trigonal MgTa<sub>9</sub>MoGa (P3c1) / ML-r2SCAN / plasma frequency 3.14 eV
orthorhombic Mg<sub>5</sub>In<sub>6</sub>Ba (Immm) / ML-r2SCAN / plasma frequency 5.77 eV
orthorhombic Rh<sub>5</sub>Mg<sub>2</sub>Al (Pbam) / ML-r2SCAN / plasma frequency 3.44 eV
tetragonal GdRh<sub>2</sub>Si<sub>2</sub> (I4/mmm) / ML-r2SCAN / plasma frequency 3.88 eV
Tm2Li3Si (P63/mmc) / ML-r2SCAN / plasma frequency 2.85 eV
monoclinic Ca<sub>2</sub>Mg<sub>9</sub>FeRuAu<sub>2</sub> (P2/m) / ML-r2SCAN / plasma frequency 3.10 eV
TiFeAl4Zn2 (P4/mmm) / ML-r2SCAN / plasma frequency 3.05 eV
trigonal Gd<sub>3</sub>Mn<sub>8</sub>Zn<sub>16</sub>Ga<sub>2</sub>B<sub>6</sub> (P3m1) / ML-r2SCAN / plasma frequency 2.03 eV
monoclinic Eu<sub>3</sub>InCo<sub>4</sub>Te<sub>8</sub>O<sub>4</sub> (P2<sub>1</sub>/m) / ML-r2SCAN / plasma frequency 1.21 eV
tetragonal Sr<sub>3</sub>In (P4/mmm) / ML-r2SCAN / plasma frequency 3.18 eV
trigonal YSc<sub>3</sub>Zn<sub>8</sub> (P3m1) / ML-r2SCAN / plasma frequency 3.45 eV
monoclinic Si<sub>3</sub>AsPtS (P2<sub>1</sub>/m) / ML-r2SCAN+rVV10 / plasma frequency 2.60 eV